- BaNaRbBr4 (P2_1/m, No. 11): ML-r²SCAN+rVV10 me* 0.42 m₀
- SiTeO5 (P212121): ML-r²SCAN+rVV10 me* 0.57 m₀
- MnSrOSe (P2_1/m, No. 11): ML-r²SCAN me* 0.42 m₀
- Zr3Ba2O8 (C2/m, No. 12): ML-r²SCAN me* 1.32 m₀
- MoWBiLiO8 (I-4, No. 82): ML-r²SCAN me* 1.64 m₀
- PbRb2S3 (C2/m, No. 12): ML-r²SCAN me* 0.70 m₀
- NdScO5 (P21/c): ML-r²SCAN me* 1.90 m₀
- Al2Sr3Te4As2S6 (Pnma, No. 62): ML-r²SCAN+rVV10 me* 0.85 m₀
- Bi3Ir3TiZr2 (I-4m2, No. 119): ML-r²SCAN me* 0.214 m₀
- TaLi3Rb2OF8 (P2_1, No. 4): ML-r²SCAN me* 20.5 m₀
- FrBaTaS4 (P21/m): ML-r²SCAN+rVV10 me* 1.40 m₀
- BiP2O6F (P21): ML-r²SCAN+rVV10 me* 1.58 m₀